Values estimated by a neural network for known or invented materials (not first-principles results)

ML-r2SCAN+rVV10 with HSE06 band edges predicts that the Ni3Ge(100) [Pm-3m]/Bi2MgO6(100) [P42/mnm] interface (remark: this method failed a lab check) has an electron injection barrier of -1.0 eV.
ML-r2SCAN+rVV10 with HSE06 band edges gives the ThTe(110) [Pm-3m]/Ge2As2Te5(0001) [P-3m1] interface (remark: this method failed a lab check) an electron injection barrier of -0.1 eV.
ML-r2SCAN+rVV10 with HSE06 band edges predicts that the Nb3Si2(110) [P4/mbm]/MgSiN2(100) [Pna21] interface (remark: this method failed a lab check) has an electron injection barrier of 2.8 eV.
ML-r2SCAN+rVV10 with HSE06 band edges predicts that the TaSi2(10-10) [P6422]/SiO2(001) [P41212] interface (remark: this method failed a lab check) has an electron injection barrier of 3.2 eV.
ML-r2SCAN+rVV10 with HSE06 band edges gives P-6m2 WC(11-20) on R-3c Ba3W2O9(01-12) (remark: this method failed a lab check) an electron injection barrier of 1.0 eV.
ML-r2SCAN+rVV10 with HSE06 band edges gives P63mc Ru7B3(11-20) on Imma MgB7(011) (remark: this method failed a lab check) an electron injection barrier of 1.1 eV.
ML-r2SCAN+rVV10 with HSE06 band edges predicts that the NbP(103) [I41md]/KBrO3(11-20) [R3m] interface (remark: this method failed a lab check) has an electron injection barrier of 1.7 eV.
ML-r2SCAN+rVV10 with HSE06 band edges predicts that the ZrS(001) [P4/nmm]/KCl(100) [Fm-3m] interface, coincidence cell 2 (remark: this method failed a lab check) has an electron injection barrier of 2.1 eV.
ML-r2SCAN+rVV10 with HSE06 band edges predicts that the TaC(100) [Fm-3m]/InGaSb2(001) [P-4m2] [zincblende (100)] interface (remark: this method failed a lab check) has an electron injection barrier of 0.1 eV.
ML-r2SCAN+rVV10 with HSE06 band edges predicts that the TaAs2(20-1) [C2/m]/InGaAs2(100) [P-4m2] [zincblende (110)] interface (remark: this method failed a lab check) has an electron injection barrier of 0.0 eV.
ML-r2SCAN+rVV10 with HSE06 band edges predicts that P63/mmc Ti2GaN(0001) on Cmce BaB2Se6(001) (remark: this method failed a lab check) has an electron injection barrier of 1.2 eV.
ML-r2SCAN+rVV10 with HSE06 band edges gives the Au(111) [Fm-3m]/PrOBr(001) [P4/nmm] interface (remark: this method failed a lab check; 4f levels left out) an electron injection barrier of 2.3 eV.